Estimated by a model fitted to DFT

monoclinic zirconia, Moᵢ diffusion, charge state +6 / ML-HSE06 / migration barrier: 2.2 eV